Machine-learning estimates, not calculations

[ML-estimated HSE06] 4H-SiC, Sn atom occupying a Si site next to a V_C vacancy: binding energy (positive if they attract) (Fermi level at the conduction band's bottom) = 1.71 eV